Output of a DFT surrogate

- cubic IrP3(100) on tetragonal CuInSe2(101): ML-r2SCAN+rVV10 with HSE06 band edges valence offset (film less substrate) 1.0 eV
- film of Zn(0001) on Li3PO4(110) (lithiophosphate type): ML-r2SCAN+rVV10 (remark: this method failed a lab check) work of separation 0.4 J/m²
- tetragonal Li2PbGeS4 (I-42m, tetragonal): ML-GW (G0W0@HSE06) estimated band gap 3.3 eV
- stack of two Li2WS4 monolayers: ML-r2SCAN+rVV10 (remark: this method failed a lab check) work of separation 0.18 J/m²
- rhombohedral RbPrSe2(0001)/tetragonal PtS(101) interface: ML-r2SCAN+rVV10 (remark: this method failed a lab check) work of separation 0.4 J/m²
- melt-quenched amorphous 72.7SiO2-7Al2O3-11.8CaO-8.6ZrO2 (mol%): ML-r2SCAN+rVV10 (remark: a learned potential made the glass) formation energy -3.1 eV/atom
- tetragonal Cu2HgSiTe4 (I-42m, tetragonal), substitutional erbium impurity at the mercury site: ML-hybrid DFT (HSE06) (remark: further charges may be stable; 4f levels left out) transition level above valence band (+1/0) 0.8 eV
- tetragonal sodium strontium uranium fluoride (NaSr2UF8) (I4/mmm, tetragonal): ML-r2SCAN+U bulk modulus 71 GPa